Estimates, from a fitted model

compound | ML-estimated thermal conductivity [W/mK]
CuBiTe2 1.0
PI5 (phosphorus pentaiodide) 0.79
Ag3As7Ga 1.1
ordered Na1.5Li0.5Se 2.8
Al1.39Rh0.61O3 (R-3c) 10
Ga2Ag2S3Se 0.77
Li3RbZnGaF9 1.7
CsSn0.61Pb0.39I3 0.30
Si3.708Sn0.3As2.92 5.5
CeGe3Au3S12 1.4
Cs3Cr3As2Se6S3 0.64
Yb6Bi5H3O18 2.1
Zr0.9Ti0.1CoSb 12
TiZnAs 6.6
ScCrSb 4.7
CuCo0.3Sn1.7S4 1.2